{"compound": "bilayer of GaCl2", "method": "ML-r²SCAN+rVV10", "remark": "this method failed a lab check", "separation energy per unit area [J m-2]": 0.185}